Estimated by a model fitted to DFT

Crystal & Symmetry & System & Theory & Remark & ε(+2/+1) − E_v [eV] \\
\hline
3C-SiC & F-43m & Be on C's site next to S on C's site & surrogate HSE06 hybrid DFT & shallow levels aren't counted & 0.19 \\